Approximate values from a learned model for possibly hypothetical materials:

- tetragonal ZnGa2Te4(100)/tetragonal ZnSnAs2(100): ML-r2SCAN+rVV10 with HSE06 band edges valence band offset ΔEv (positive if lower in ZnSnAs2) -0.20 eV
- a-Si0.72Al0.15Sc0.13O1.86: ML-r²SCAN (remark: a learned potential made the glass) predicted band gap Eg including band-tail states 4.46 eV
- silver gallium ditelluride (011) surface [Ibam]: ML-r2SCAN+D4 vacuum work function 5.06 eV
- a-La0.45Zr0.39Al0.16O1.695: ML-r²SCAN (remark: a learned potential made the glass) static k value 22.4
- film of hexagonal Dy(10-10) on α-Zn2SiO4(11-20): ML-r2SCAN+rVV10 (remark: this method failed a lab check) separation work 3.61 J m⁻²
- Cd2Te7Cl6 [Pnnm], interstitial H atom (H(i)): ML-r2SCAN+rVV10 with HSE06 band edges (remark: further charges may be stable) transition level ε(0/-1) measured from the VBM 1.15 eV
- Mg5Mn2O8 [Immm], F at the O position (F(O)): ML-HSE06 (remark: further charges may be stable) transition level ε(+1/0) measured from the VBM 2.25 eV
- amorphous SiO2/HfO2 interface with 3.6×10¹⁴ cations per cm² (50% La, 50% V) added as an oxide layer: ML-r²SCAN (remark: a learned potential made the glass; this method failed a lab check; the HfO2 is largely crystalline) threshold voltage shift -0.386 V
- TiNb2Al2 [P4/mbm]: ML-r²SCAN incompressibility 149 GPa
- ZnSiO3 [Pm-3m]: ML-r²SCAN ε∞ 4.00
- TiGe2N4 [P63/mmc]: ML-r²SCAN (remark: without LO-TO splitting) highest-frequency Γ mode without LO–TO splitting 859 cm-1
- LiScAgBS4 [R3m]: ML-HSE06+D3 predicted band gap Eg 2.19 eV
- Sc2SbPO8 [P42cm]: ML-r2SCAN+rVV10 CBM effective mass 0.56 m₀
- BaHf0.75Ti0.25O3–LaSc0.75Y0.25O3 heterointerface, pseudomorphic on Ba0.5Ca0.5Hf0.5Ti0.5O3(001): an ML model of a dielectric-dependent hybrid + SOC (remark: this method failed a lab check) valence band offset ΔEv (positive if lower in LaSc0.75Y0.25O3) -0.24 eV
- La10Zn6O21 [P21]: ML-HSE06 ε∞ 3.96
- BaIn2O3 [P6322], In vacancy: ML-r2SCAN with HSE06 band edges (remark: further charges may be stable) transition level ε(0/-1) measured from the VBM 0.77 eV